Surrogate-model predictions

4H-SiC [P63mc], Sn on C's site next to vanadium (V, which isn't a vacancy) on Si's site by surrogate HSE06 => binding energy of the complex (E$_F$ at the CBM, > 0 is attractive) 0.69 eV